Machine-learning estimates, not calculations

formula	symmetry	case	theory	result
wurtzite AlN	-	single Mn atom replacing Al adjacent to a vacancy left by a missing N atom	ML-predicted HSE06	pair binding energy at total charge 0 1.52 eV
polar orthorhombic HfO2	-	Sn_Hf-K_i pair	estimated HSE06	pair binding energy (Sn_Hf(-2) + K_i(+1) → Sn_Hf–K_i(-1)) 0.79 eV
α-Al2O3	R-3c	Ca_Al-Li_Al complex	ML-predicted HSE06	energy lowering upon pairing, Ca_Al(-1) + Li_Al(0) → Ca_Al–Li_Al(-1) 1.06 eV
Hf0.5Zr0.5O2 in hafnia's polar orthorhombic form, with Hf and Zr in alternate (001) planes	-	magnesium substituting for zirconium paired with a lithium atom at an interstitial site	surrogate HSE06	binding energy of the pair in charge state -1 0.93 eV
diamond cubic Si	-	In on Si's site next to Zn on Si's site	ML-predicted HSE06	complex binding energy for total charge 0 1.47 eV
4H-SiC	P63mc	first-neighbour pair formed by the O-on-C substitution and an extra Li atom between lattice sites	ML-HSE06	E_B (neutral) 1.43 eV
monoclinic ZrO2	-	La_Zr-Se_O pair	ML-estimated HSE06	pair binding energy for a Fermi level at the host's own trapped hole's level 1.2 eV